orthorhombic BaSrInGaSe₅ (Cmc2₁)
functional: ML-r2SCAN+rVV10
me*: 0.268 m₀

Al–Hf–Lu–Sc–O glass (13.2 at.% Al, 11.3 at.% Hf, 8.7 at.% Lu, 4.5 at.% Sc and 62.3 at.% O)
functional: ML-r2SCAN+rVV10
remark: a learned potential made the glass
mass density ρm: 6.94 g/cm^3

Pm-3m ScF3(110) on 4H SiC(10-10)
functional: ML-r2SCAN+rVV10 with HSE06 band edges
valence band offset Ev(ScF₃) − Ev(SiC): -4.99 eV

LaPt2B2C (I4/mmm), (103) surface
functional: ML-r2SCAN
surface energy: 1.32 J/m^2

orthorhombic Sc₄InS₂ (Cmcm)
functional: ML-r2SCAN
ρ(300 K): 76 μΩ·cm

K4La2In3Ag2Pt4 (P31m)
functional: ML-r2SCAN
ρ(300 K): 44.3 μΩ·cm

Cr(110)–single-layer ZrS₂ interface
functional: ML-r2SCAN+rVV10 with HSE06 band edges
remark: this method failed a lab check
ΦBn: 0.65 eV

Hf3Si2Hg4O12 (P-43m), interstitial O
functional: ML-r2SCAN with HSE06 band edges
remark: further charges may be stable
(+/0) defect level above the top of the valence band: 0.90 eV